Rough figures, taken from calculations and perturbed at random

We ran approximate HSE06 on a complex of a vacancy on the B sublattice and the Si_B substitutional defect at nearest-neighbour separation in bulk hexagonal BN (remark: Si_B–v_B(+1) has rearranged away from the named sites) and found that its thermodynamic charge transition level (+1/0) from the valence band is 1.88 eV. When the Ti_In-V_In pair in bixbyite In2O3 is calculated with approximate HSE06 (remark: the host may rearrange around Ti_In–v_In(+1)), the transition level above valence band (+1/-2) is 1.7 eV. We ran approximate HSE06 on a nearest-neighbor pair of a Ta_Hf substitution and Sc on the Hf site in HfZrO4 (Pc) (an ordered alloy) (remark: some electrons of Sc_Hf–Ta_Hf(-4) may be the host's own; some electrons of Sc_Hf–Ta_Hf(-5) may be the host's own) and found that its transition level above valence band (-4/-5) is 5.53 eV. When Sc at a Hf site beside Lu at a Hf site in monoclinic HfO2 is calculated with approximate HSE06, the binding energy (positive if they attract) (Fermi level at the conduction band's bottom) is -0.13 eV. We ran approximate r2SCAN on Mg substituting Al and migrating via a Al vacancy [-4] in AlN (wurtzite) (remark: The guest and the vacancy have formal charges of one sign, so they may repel, and be kept together only by the definition) and found that its energy barrier for diffusion (excluding formation) (within the (0 0 1) plane) is 2.27 eV. We ran approximate HSE06 on the nearest-neighbour configuration of a single N atom replacing C and one F atom in an interstitial position in 4H-SiC and found that its binding energy with pair and constituents neutral is 3.97 eV. When interstitial Al with charge +3 in InGaZnO4 (ordered crystalline) is calculated with approximate HSE06 (remark: r2SCAN's barrier changed by +0.46 eV from the smaller supercell to the larger, so it may not be converged in the cell's size; In r2SCAN a form with the displaced host atom further from the guest, or the host further rearranged, lies up to 0.2 eV below the lowest compact form), the hopping barrier for long-range diffusion (along [0 1 0]) is 1.15 eV. When a complex of the Ga_Ge substitutional defect and the B_Ge substitutional defect at nearest-neighbour separation in germanium is calculated with approximate HSE06, the equilibrium binding energy at the conduction band's bottom is -0.21 eV.